Estimates from a network trained on simulations for real and hypothetical materials (not simulated directly):

ML-HSE06 with spin–orbit coupling predicts that the junction between In0.9375Al0.0625As and GaAs0.3125Sb0.6875, strained to In0.875Al0.125As (001) (remark: this method failed a lab check) has a VBM of In0.9375Al0.0625As relative to GaAs0.3125Sb0.6875 of -0.5 eV.
ML-DFT-HSE06 gives TaO2F (Imma) a high-frequency dielectric constant ε_∞ of 3.7.